# Neural-network predictions for real and hypothetical materials (not first-principles results)

Sr2Mg(OH)6 (P21/c), (001) surface | ML-r2SCAN meta-GGA | ionization potential: 5.03 eV
BeB2S4 (P21/c), (010)-oriented surface | ML-r2SCAN meta-GGA | ionization potential: 6.34 eV
SnZnRb2Se4 (I-42m), (100)-oriented surface | ML-r2SCAN+rVV10 | ionization potential: 5.86 eV
Ga2MoO6 (P2/c), (001) surface | ML-r2SCAN meta-GGA | ionization potential: 7.98 eV